Estimates only: a machine-learned model predicted what each named method would give, and no value below is a calculation or measurement. Some random noise has been added.

The solute segregation energy (energy with the dopant at its preferred interface site less that with it in the semiconductor) obtained with ML-estimated r2SCAN for an interstitial Fe atom in the interfacial region of In (body-centred tetragonal)/Ge(110) (remark: an idealized interface) is -1.5 eV.
The ML-estimated HSE06 pair binding energy for neutral defects (positive means attraction) for the S(C)–Hfᵢ center in 4H-SiC is -0.1 eV.
In the ML-estimated HSE06 description of the oxygen interstitial adjacent to manganese substituting for germanium in zinc-blende Si$_{0.5}$Ge$_{0.5}$ (atomically ordered alloy), the E$_{bind}$ (neutral defects, energy released on pairing) is 1.2 eV.
Method: ML-estimated r2SCAN; property: solute segregation energy (energy with the dopant at its preferred interface site less that with it in the semiconductor); structure: the Zr interstitial at the Si(001) face beneath a layer of Nb₃Ge (remark: an idealized interface); value: about -2.84 eV.
Here the E$_{bind}$ (neutral defects, positive = bound) for interstitial Al next to interstitial Nb in zinc-blende SiGe (F-43m, an ordered alloy) is given by ML-estimated HSE06 as 1.0 eV.
Modelling La replacing Hf complexed with Ru replacing Hf (LaHf–RuHf) in monoclinic hafnium(IV) oxide with ML-estimated HSE06, one finds that the binding energy Eb (neutral defects, energy cost of separating the pair) is about 0.99 eV.
Our ML-estimated HSE06 estimate of the interstitial binding energy (relative to the existing neutral cluster and a distant neutral interstitial, positive if bound) for the dopant-decorated vacancy SV in Ge after capturing the Na_i defect is about 2.13 eV.
ML-estimated HSE06 | As on Ge's site next to P on Ge's site in diamond-cubic Ge (Fd-3m) | binding energy of the complex for neutral pair from neutral constituents (energy cost of separating the pair) | about 0.05 eV
Note that the ML-estimated r2SCAN segregation energy per atom (most stable interface position minus a position inside the semiconductor) for substitutional Al on the Ge site at the buried interface of HfGe₂-covered Ge(001) (remark: an idealized interface) is -0.6 eV.
In the ML-estimated r2SCAN+rVV10 description of OsO₂(101) coated with Ag(111), with 11.3 O atoms per square nanometre at the boundary (remark: this method has passed no lab check, and failed one on pairs that react), the relaxed work of separation (impurity left on the energetically preferred surface) is 1.57 J m-2.
Next is the In-Mn pair (In_{Si}–Mnᵢ) in diamond cubic silicon (Fd-3m), where ML-estimated HSE06 puts the E_bind (neutral pair from neutral constituents, energy released on pairing) at 1.5 eV.
Note on an interstitial Sc atom located at the Si(001)/PtZn (relaxed from COD 1522602) boundary (remark: an idealized interface): minimum segregation energy (interface minus semiconductor interior, at the most favourable site) with ML-estimated r2SCAN is about -2.3 eV.
Modelling Ir(001) deposited over Ti impurities at 4.5e14 cm⁻² on baddeleyite-type ZrO₂(1̄11) (remark: this method failed a lab check: a work of adhesion's change between two substrates) with ML-estimated r2SCAN+rVV10, one finds that the relaxed separation energy per unit area is about 2.35 J m-2.
We report the ML-estimated r2SCAN best-site segregation energy for the C-on-Si substitution at the boundary between Si(110) and a film of VSi₂ (remark: an idealized interface) as -1.3 eV.
Based on ML-estimated HSE06, the interstitial-to-cluster binding energy for the Pd_i defect trapped by a vacant site bordered by four Ga in substitutional positions in α-Ge (remark: all defects neutral) is estimated at 3.45 eV.
With the ML-estimated r2SCAN functional, the relaxed separation work for the Ta(110)/GaN(101̄0) junction incorporating 3.0e14 atoms/cm² of Mg (remark: not checked against measurements) works out to about 1.9 J m-2.
Turning to a vacant site bordered by one In and one P in substitutional positions in Si (remark: all defects neutral), the ML-estimated HSE06 cumulative binding energy amounts to 3.8 eV.
For Cd on Si's site next to Pt on Si's site in diamond cubic Si (Fd-3m), the ML-estimated HSE06 association energy (energy released on pairing) for neutral defects is 0.8 eV.
